NaS (Pnnm), S vacancy diffusion, ion charge: -2, path: the easiest; ML-r²SCAN on a learned potential's paths; migration barrier 0.72 eV
hexagonal Nb₅Ge₃, Nb vacancy diffusion, path: the easiest; ML-r²SCAN on a learned potential's paths; migration barrier 1.77 eV
Pt₂₇Cu₅ (I4/mmm), Pt hopping between interstitial positions, path: the easiest; ML-r²SCAN on a learned potential's paths; migration barrier 0.79 eV
Cs₂KI₃ (P-3m1), K vacancy diffusion, ion charge: 1, path: the easiest; ML-r²SCAN+rVV10 on a learned potential's paths; migration barrier 0.70 eV